| Formula | Theory | Remark | Estimated gap without tail states [eV] |
|---|---|---|---|
| a-Ge₂₅Sb₂₂Se₅₃ | ML-r²SCAN+D3 | a learned potential made the glass | 1.40 |
| a-Ga₄₄S₅₆ | ML-DFT-HSE06 | a learned potential made the glass | 3.09 |